Q: What does ML-r2SCAN meta-GGA give for CaMg14La (space group P4/mmm, no. 123)?
A: The interband ε_2 at 5 eV is 1.33.

Q: What does ML-r2SCAN meta-GGA give for Mg2Zn2In (space group Cmmm, no. 65)?
A: The density is 5.08 g/cc.